# Predictions of a model fitted to DFT for possibly hypothetical materials (not calculations)

amorphous B38Al32Si30 oxynitride with 5% N | ML-r2SCAN+rVV10 (remark: a learned potential made the glass) | formation energy -2.7 eV/atom
Cd3Zr3O(311) (Fd-3m, No. 227) | ML-r2SCAN+rVV10 | surface energy 1.5 J/m²